Estimated by a model fitted to DFT

| Crystal | Functional | Remark | Interfacial work of separation [J/m2] |
|---|---|---|---|
| P63/mmc Mo2GaC(0001) on Pm-3m VRh3(111) | ML-estimated r2SCAN+rVV10 | - | 5.5 |
| Re(0001) on IrO2(101) (rutile structure) | ML-estimated r2SCAN+rVV10 | this method has passed no lab check, and failed one on pairs that react | 4 |
| CuTe(001) (Pmmn) covered by CaTi$_2$O$_4$(010) (Cmcm) | ML-estimated r2SCAN+rVV10 | - | 1 |
| ThN(100) (Fm$\bar{3}$m) covered by Ti$_2$GaN(0001) (P6$_3$/mmc) | ML-estimated r2SCAN+rVV10 | - | 2.3 |
| Rb$_2$O(110) (Fm$\bar{3}$m) covered by TaRu(101) (P4/mmm) | ML-estimated r2SCAN+rVV10 | this method failed a lab check: work of separation | 1.6 |
| NiSi$_2$(111) (Fm$\bar{3}$m) covered by ThNi$_2$(10$\bar{1}$0) (P6/mmm) | ML-estimated r2SCAN+rVV10 | - | 4.6 |
| Fm-3m Ir2P(110) on P4132 Nb3Al2C(110) | ML-estimated r2SCAN+rVV10 | - | 4.5 |
| Ta(110)/CrB-structured YSi(111) | ML-estimated r2SCAN+rVV10 | this method has passed no lab check, and failed one on pairs that react | 3.2 |
| CoGe$_2$(201) (Cmce) covered by ZrGe$_2$(010) (Cmcm) | ML-estimated r2SCAN+rVV10 | - | 2.8 |
| InBr(010) (Cmcm) covered by NbIr$_3$(111) (Pm$\bar{3}$m) | ML-estimated r2SCAN+rVV10 | this method failed a lab check: work of separation | 1.4 |
| RhF$_3$(01$\bar{1}$2) (R$\bar{3}$c) covered by Pd$_3$S(001) (Cmcm) | ML-estimated r2SCAN+rVV10 | this method failed a lab check: work of separation | 1.4 |
| LaSF(001) (P4/nmm) covered by ZrN(100) (Fm$\bar{3}$m) | ML-estimated r2SCAN+rVV10 | this method failed a lab check: work of separation | 1.1 |
| Al(110) (Fm$\bar{3}$m) covered by Cu$_3$Al(021) (Pmmn) | ML-estimated r2SCAN+rVV10 | - | 2.4 |
| Mo$_5$Si$_3$(110) (I4/mcm) covered by LaPt$_2$(111) (Fd$\bar{3}$m) | ML-estimated r2SCAN+rVV10 | - | 3.1 |
| TaC(100) (Fm$\bar{3}$m) covered by Rh(100) (Fm$\bar{3}$m) | ML-estimated r2SCAN+rVV10 | - | 3.8 |
| Rh(111)/B-terminated aluminium diboride-structured AlB$_2$(0001) | ML-estimated r2SCAN+rVV10 | this method has passed no lab check, and failed one on pairs that react | 4.3 |
| RuP$_2$(010) (Pnnm) covered by NbGe$_2$(0001) (P6$_2$22) | ML-estimated r2SCAN+rVV10 | this method failed a lab check: work of separation | 2.5 |
| Ba$_2$CaWO$_6$(112) (I4/m) covered by CoGa(110) (Pm$\bar{3}$m) | ML-estimated r2SCAN+rVV10 | this method failed a lab check: work of separation | 1.4 |
| R-3m Ge4As2Te7(0001) on Fmmm Cs2P3(111) | ML-estimated r2SCAN+rVV10 | - | 0.3 |
| InGaP$_2$(112) (P$\bar{4}$m2) [zincblende (110)] covered by PdS$_2$(001) (Pbca) | ML-estimated r2SCAN+rVV10 | - | 0.3 |
| P4/mmm FePt(001) on P42/nmc HfO2(101) | ML-estimated r2SCAN+rVV10 | this method failed a lab check: work of separation | 1.8 |
| RbHoSe$_2$(10$\bar{1}$4) (R$\bar{3}$m) covered by NaBr(110) (Fm$\bar{3}$m) | ML-estimated r2SCAN+rVV10 | - | 0.4 |
| P6/mmm ZrB2(10-11) on Pm-3m HfRu(100) | ML-estimated r2SCAN+rVV10 | - | 4.5 |
| Au(111) on Si-ended Ti3SiC2(0001) (312 MAX structure) | ML-estimated r2SCAN+rVV10 | this method has passed no lab check, and failed one on pairs that react | 2.8 |
| RuAs$_2$(010) (Pnnm) covered by GdAlO$_3$(110) (Pnma) | ML-estimated r2SCAN+rVV10 | - | 1 |
| Si$_2$N$_2$O(110) (Cmc2$_1$) covered by FeAs$_2$(010) (Pnnm) | ML-estimated r2SCAN+rVV10 | - | 1.1 |
| AgGaS$_2$(110) (I$\bar{4}$2d) covered by Cu$_6$Sn$_5$(110) (C2/c) | ML-estimated r2SCAN+rVV10 | this method failed a lab check: work of separation | 1.1 |
| InP(111)B (F$\bar{4}$3m) covered by La$_2$O$_2$S(0001) (P$\bar{3}$m1) | ML-estimated r2SCAN+rVV10 | - | 0.9 |
| Ba$_3$In$_2$O$_6$(001) (I4/mmm) covered by InAs(100) (F$\bar{4}$3m) | ML-estimated r2SCAN+rVV10 | - | 0.9 |
| GdScO$_3$(110) (Pnma) covered by TiGa$_3$(101) (I4/mmm) | ML-estimated r2SCAN+rVV10 | this method failed a lab check: work of separation | 1.5 |
| BaSe$_3$(100) (P$\bar{4}$2$_1$m) covered by Rh(111) (Fm$\bar{3}$m) | ML-estimated r2SCAN+rVV10 | this method failed a lab check: work of separation | 2.6 |
| CoSi(110) (P2$_1$3) covered by Mo$_2$N(001) (I4$_1$/amd) | ML-estimated r2SCAN+rVV10 | - | 3.3 |